Predictions of a model fitted to DFT for real and hypothetical materials (not calculations)

Task: estimate the ML-r2SCAN+U result for monoclinic CoLi₂O₃ (space group C2/m).
Answer: bulk modulus B_0 131 GPa

Q: What does ML-r2SCAN+U give for monoclinic Ti₂NpO₆ (space group C2/m)?
A: The bulk modulus B_0 is 168 GPa.